# Properties predicted by machine learning for possibly hypothetical materials (not first-principles results)

At the ML-r2SCAN+U+rVV10 level, sodium silver manganese iodide (NaAgMnI4) (I-4, no. 82) (remark: without LO-TO splitting) shows a highest-frequency Γ mode without LO–TO splitting of 196 1/cm.
According to ML-r2SCAN, quasi-harmonic to first order, CaCeNi5Pt5 intermetallic (Pmmm, no. 47) has a r²SCAN orientation-averaged coefficient of linear thermal expansion at 300 K of 10.6 ppm/K.
According to ML-r2SCAN+U and HSE06, Au2CuO14P4 (P2_1/c, no. 14) has an ion-clamped dielectric constant of 3.02.
At the ML-r2SCAN+rVV10 level, AuTeBr (2L) (remark: this method failed a lab check) shows a work of separation W_sep of 0.265 J/m².
At the ML-r2SCAN level, barium cobalt telluride (BaCoTe3) (Pbcm, no. 57) shows an estimated band gap of 0.00 eV.
According to ML-PBEsol, OP2Zr2 (Pnma, no. 62) has a compression modulus of 140 GPa.
According to ML-r2SCAN, Tl2Ti2O7 (Pca21) (at 300 K) has a lattice contribution to thermal conductivity in the isotopically pure limit of 1.77 W/m-K.
According to ML-r2SCAN+rVV10, a-TaTeS (atomic ratio Ta:Te:S = 5:58:37) (remark: a learned potential made the glass) has a Young's modulus of elasticity of 18.7 GPa.
According to ML-r2SCAN+U, rubidium manganese scandium fluoride (RbMnScF6) (P-31c, no. 163) has a conduction-band effective mass of 0.65 m₀.
According to ML-PBEsol, BiCu3Mg5S9Zr6 (P-4m2, no. 115) has a compression modulus of 105 GPa.
At the ML-r2SCAN with HSE06 band edges level, Er5Ga3 on InAlP2(110) (remark: this method failed a lab check; 4f levels left out) shows a Schottky barrier Φn of 0.81 eV.
At the ML-HSE06 level, a (1 1 1)-oriented surface of calcium copper oxide (CaCu3O4) (Cmmm, no. 65) (from the bulk band edges) shows a valence band maximum below the vacuum level of 5.55 eV.
At the ML-HSE06 level, a Rh substitutional on O in C10H8Cl4O6Pb (C2/c, no. 15) (remark: further charges may be stable) shows a (1-/0) CTL above the VBM of 2.75 eV.
According to ML-r2SCAN, the AlGaSb2(110)–PdSn4 interface has an interfacial energy per unit area (γ_int) of 0.45 J/m².
According to ML-HSE06+D3, GeNa2Se3 (C2/m, no. 12) has an estimated band gap of 2.15 eV.
At the ML-r2SCAN level, the amorphous SiO2/HfO2 interface modified by an oxide layer of 50 at.% Ba and 50 at.% Li on a cation basis (remark: a learned potential made the glass; this method failed a lab check; the HfO2 is largely crystalline) shows a ΔVt of -1.199 V.
At the ML-r2SCAN+U level, a neutral O vacancy in Mg4Na3O8Sb (C2/m, no. 12) (O-rich conditions) shows an energy of formation of 4.81 eV.
According to ML-r2SCAN with HSE06 band edges, the Ge(111)–Pd3B interface (remark: this method failed a lab check) has a Schottky barrier Φn of 0.66 eV.
According to ML-r2SCAN, a (1 3 0)-oriented surface of MgNi5Pd3 intermetallic (Cmcm, no. 63) has a ΔE_ads(H2O) at the r²SCAN level of -0.62 eV.
At the ML-r2SCAN level, a (0 4 1)-oriented surface of CaGeMgP4Sr6 (Cmc2_1, no. 36) shows an E_surf of 0.68 J/m².
According to ML-HSE06, amorphous Mg69Sc31 oxynitride with 35% N (remark: a learned potential made the glass) has an estimated gap with tail states of 3.16 eV.
According to ML-r2SCAN+rVV10 with HSE06 band edges, a tetragonal Ag2BaGeS4(110)/monoclinic TaON(100) stack has a valence band offset Ev(Ag2BaGeS4) − Ev(TaON) of 2.25 eV.
At the ML model of a learned potential level, a-Al–Si–Sr–O–N (19.7 at.% Al, 17.3 at.% Si, 4.1 at.% Sr, 40 at.% O and 18.8 at.% N) shows a density of 3.02 g/cm³.
At the ML-r2SCAN+rVV10 with HSE06 band edges level, hexagonal SrIn2P2(0001) contacted by tetragonal Hf3Si2(100) (remark: this method failed a lab check) shows a Schottky barrier Φn of 0.79 eV.